formula, symmetry, theory, predicted least direct gap [eV]
K2YHBr6, I222, ML-DFT-HSE06, 5.17
Ba2AlHO3, I4mm, ML-DFT-HSE06, 4.56
Ba2CuCoSb2F14, P-1, ML-r2SCAN+U, 1.60
SrPdSnSe2S2, P4/nbm, ML-DFT-r2SCAN, 1.32